Surrogate-model predictions

Q: What does ML-estimated r²SCAN give for interstitial O (O_{i}) diffusion in SiC (space group P63mc) (4H, +2 charge state)?
A: The migration barrier is 2.94 eV.

Q: What does ML-HSE give for a defect pair of interstitial K and interstitial Li in β-Si3N4 (space group P63/m)?
A: The binding energy (energy released on pairing) for K_{i}^• + Li_{i}′ -> (K_{i}–Li_{i})^× is 1.57 eV.